{"compound": "rhombohedral Ba2AcBiO6", "space_group": "R-3, rhombohedral", "method": "ML-r²SCAN", "ion-clamped dielectric constant (r²SCAN)": 4.36}
{"compound": "orthorhombic Sr3CaSiS2O8", "space_group": "Pnma, orthorhombic", "method": "ML-r²SCAN and r²SCAN+rVV10", "ε_∞": 3.17}
{"compound": "KNaCd3O4", "space_group": "Cm", "method": "ML-r²SCAN", "ε_∞": 4.40}
{"compound": "monoclinic CsNdZnSe3", "space_group": "C2/m, monoclinic", "method": "ML-r²SCAN and r²SCAN+rVV10", "ε_∞": 5.15}
{"compound": "monoclinic HfAs8O18", "space_group": "C2/c, monoclinic", "method": "ML-r²SCAN", "ε_∞": 3.52}
{"compound": "monoclinic YSiBO5", "space_group": "C2/c, monoclinic", "method": "ML-r²SCAN", "ion-clamped dielectric constant (r²SCAN)": 3.30}
{"compound": "trigonal Ba2MgS3", "space_group": "P-3m1, trigonal", "method": "ML-HSE", "ε_∞": 4.77}
{"compound": "rhombohedral Mg8Ag4C3N6F14", "space_group": "R-3m, rhombohedral", "method": "ML-r²SCANh", "ε_∞": 2.67}
{"compound": "triclinic Cs2CaPaTl3F16", "space_group": "P-1, triclinic", "method": "ML-r²SCAN and HSE06", "ε_∞": 2.36}
{"compound": "tetragonal Ba4In2Te2S5", "space_group": "P4/mbm, tetragonal", "method": "ML-HSE", "ε_∞": 5.64}
{"compound": "triclinic HgPRuBr2F9", "space_group": "P-1, triclinic", "method": "ML-r²SCAN", "ion-clamped dielectric constant (r²SCAN)": 2.95}
{"compound": "BeB2O4", "space_group": "Cc", "method": "ML-PBEsol+U", "ε_∞": 3.05}
{"compound": "tetragonal Zn2SeS", "space_group": "I-42d, tetragonal", "method": "ML-r²SCAN", "ion-clamped dielectric constant (r²SCAN)": 5.90}
{"compound": "Na3GaCr2S6", "space_group": "P-31m", "method": "ML-r²SCAN", "ε_∞": 6.37}
{"compound": "monoclinic Ba2CdWO6", "space_group": "P21/c, monoclinic", "method": "ML-HSE", "ε_∞": 4.24}
{"compound": "HfP2O7", "space_group": "P21/c", "method": "ML-r²SCAN", "ε_∞": 2.66}